Rough figures, taken from calculations and perturbed at random.

The segregation energy per defect for the O-doped Mo Σ3(110) twist GB (interstitial site 1), according to approximate HSE06 (Ansatz, on a learned potential's structure, mesh ang: 32), is about -1.92 eV.
Applied to the junction between InSb0.1875As0.8125 and GaSb0.6875As0.3125 on a (001) GaSb substrate, approximate HSE06 + spin-orbit coupling gives the electron barrier from the first layer into the second as 0.4 eV.
Q: What is the approximate r²SCAN+rVV10 with HSE06 band edges hole barrier from the lower sheet into the upper for the Bi2Se3/PtSe2 vdW heterojunction (remark: this method failed a lab check: barrier for holes)? A: about 0.1 eV.
The value we adopt for the approximate HSE06 hybrid DFT transition level below conduction band (+1/0) of the complex formed by a La-on-Zr substitution and a La-on-Zr substitution in HfO4Zr (Pc, #7, atomically ordered alloy) (remark: La_Zr–La_Zr(+1) has rearranged away from the named sites; the host may rearrange around La_Zr–La_Zr(+1); a lower state of La_Zr–La_Zr(+1) may be missing; La_Zr–La_Zr(0) has rearranged away from the named sites; the host may rearrange around La_Zr–La_Zr(0)) is 4.61 eV.
Using approximate r²SCAN+rVV10 with HSE06 band edges, we find that the hole barrier for the hexagonal BaAg5 (11-21)/cubic BeS (110) contact (remark: this method failed a lab check: a barrier's change between two metals on one substrate) is 2.68 eV.
When the complex formed by an As-on-N substitution and a Be interstitial defect in wurtzite GaN (remark: the host may rearrange around As_N–Be_i(0)) is treated with approximate HSE06 hybrid DFT, the metastable transition level below conduction band (+1/0) is 0.7 eV.
Within the approximate r2SCAN meta-GGA approximation, the transition level above valence band (0/-2) for Ge on Zr's site next to Mg on Zr's site in monoclinic ZrO2 (P21/c) (remark: the host may rearrange around Ge_Zr–Mg_Zr(0)) takes the value about 0.9 eV.
For the segregation energy (from the interior of Si) for Mg in place of Si at the interface of GaP on Si(001) (1.69×10¹⁴ per cm²), the approximate HSE06 hybrid DFT value is about -1.56 eV.
System: the Zr–vacancy pair moving on the Ta sublattice in Ta (Im-3m, #229, bcc); functional: approximate r2SCAN meta-GGA; activation energy of diffusion: 3.74 eV.
The predicted segregation energy (from the interior of Ge) for magnesium occupying Ge or Si lattice sites at the interface of germanium on (110)-oriented silicon (sheet concentration of 1.59×10¹⁴ atoms/cm²), using approximate r2SCAN meta-GGA, is about 0.11 eV.
This section concerns B on N's site next to B on N's site in h-BN (P63/mmc), whose binding energy (positive if they attract) (between neutral defects) in approximate HSE06 hybrid DFT is about 2.93 eV.
Note on Mg_Al or Mg_Ga at the Al0.5Ga0.5As/GaAs(001) interface (sheet concentration of 1.56×10¹⁴ atoms/cm²): segregation energy (from the interior of GaAs) with approximate r2SCAN meta-GGA is -0.1 eV.
Turning to InOBr on In2Se3-tet (remark: this method failed a lab check: barrier for holes), the approximate r²SCAN+rVV10 with HSE06 band edges hole barrier from the lower sheet into the upper amounts to 2.3 eV.
Entry for Ca on Y's site next to Ge on Y's site in cubic Y2O3 (Ia-3): approximate PBE0 binding energy (positive if they attract) (Ca_Y(-1) + Ge_Y(-1) → Ca_Y–Ge_Y(-2)) = -0.13 eV.
For the unrelaxed work of separation of crystalline Hf on amorphous HfSiO4 with 7 O/nm² between them (remark: a learned potential made the glass), approximate r2SCAN meta-GGA yields 2.1 J/m².
